ML-RPBE predicts that the (001) surface of tetragonal Ti-Pt-Pd compound Ti3Pt4Pd2 in P-4m2, #115 has a nitrogen adsorption energy calculated with the RPBE functional of 0.19 eV.
an ML model of the study of adsorption in HSE06 (starting from r2SCAN's structures) gives the (010) surface of Li4As2O7 in P-1 a NH3 adsorption energy (HSE06) of -0.84 eV.
ML-r²SCAN predicts that the (0001) surface of trigonal tantalum gold carbide Ta4Au4C3 in P-3m1, #164 has a F adsorption energy (r2SCAN) of 0.35 eV.
ML-r²SCAN predicts that the (100) surface of monoclinic Cu-Sn-Rh-Au compound CuSn2Rh7Au in P2_1, #4 has a r²SCAN adsorption energy of CO of -1.94 eV.
an ML model of the study of adsorption in HSE06 (starting from r2SCAN's structures) gives the (130) surface of Ba6AsS4 in Cmcm a COOH adsorption energy (HSE06) of -1.67 eV.
ML-RPBE predicts that the (001) surface of tetragonal vanadium cobalt germanide V2Co3Ge2 in P-4m2, #115 has a sulfur adsorption energy calculated with the RPBE functional of -1.69 eV.
an ML model of the study of adsorption in HSE06+D4 (starting from r2SCAN's structures) gives the (001) surface of tetragonal hafnium scandium nitride Hf4ScN5 in I4/m, #87 a nitrogen adsorption energy E_ads at the HSE06-D4 level of 0.21 eV.
ML-r²SCAN predicts that the (103) surface of tetragonal thorium manganese germanide ThMn2Ge2 in I4/mmm, #139 has a Cl adsorption energy (r2SCAN) of -2.12 eV.
ML-RPBE gives the (11-22) surface of hexagonal ordered Ba0.5Sr0.5Cu in P-6m2, #187 a carbon adsorption energy calculated with the RPBE functional of 3.08 eV.
ML-RPBE gives the (112) surface of IrRh3 in I4/mmm an oxygen adsorption energy calculated with the RPBE functional of 0.59 eV.
ML-r²SCAN gives the (110) surface of W5As4 in I4/m a N adsorption energy (r2SCAN) of -0.09 eV.
ML-r²SCAN gives the (310) surface of Ti5B2Sb in I4/mcm a H adsorption energy (r2SCAN) of -1.36 eV.
ML-RPBE gives the (010) surface of LaCoGa2 in Cmcm a nitrogen adsorption energy calculated with the RPBE functional of -0.60 eV.
ML-BEEF-vdW, on RPBE's structures predicts that the (111) surface of BaCu3O4 in Cmmm has a BEEF-vdW chlorine adsorption energy E_ads of -0.72 eV.
ML-r²SCAN predicts that the (21-30) surface of hexagonal niobium zinc carbide Nb2ZnC in P6_3/mmc, #194 has a r²SCAN adsorption energy of CO of -2.57 eV.
ML-RPBE predicts that the (110) surface of VAl in Pm-3m has an oxygen adsorption energy calculated with the RPBE functional of -1.46 eV.
ML-r²SCAN predicts that the (103) surface of Si2Te in I4/mmm has a C adsorption energy (r2SCAN) of 3.17 eV.
an ML model of the study of adsorption in HSE06+D4 (starting from r2SCAN's structures) gives the (100) surface of La12In3Bi in P4/mmm a HSE06-D4 adsorption energy of CO of -2.98 eV.
an ML model of the study of adsorption in HSE06 (starting from r2SCAN's structures) predicts that the (111) surface of monoclinic potassium scandium niobium sulfide KSc2NbS4 in P2/c, #13 has a HSE06-calculated oxygen adsorption energy ΔE_O of -1.02 eV.
an ML model of the study of adsorption in HSE06 (starting from r2SCAN's structures) predicts that the (010) surface of monoclinic BiTiO2N in Pc, #7 has a CO adsorption energy (HSE06) of -0.60 eV.
ML-RPBE predicts that the (114) surface of UMn4Ru8 in I4/mmm has an oxygen adsorption energy calculated with the RPBE functional of -1.18 eV.
ML-RPBE predicts that the (101) surface of MgZnO2 in P21 has a RPBE Ead(OOH) of 3.95 eV.
an ML model of the study of adsorption in HSE06+D4 (starting from r2SCAN's structures) predicts that the (10-10) surface of hexagonal Nb-Pt-Sn compound Nb5PtSn3 in P6_3/mcm, #193 has an oxygen adsorption energy E_ads at the HSE06-D4 level of -2.26 eV.
ML-r²SCAN predicts that the (115) surface of tetragonal Mn-Ga-Al compound Mn7Ga3Al2 in P4/mmm, #123 has a N adsorption energy (r2SCAN) of -1.03 eV.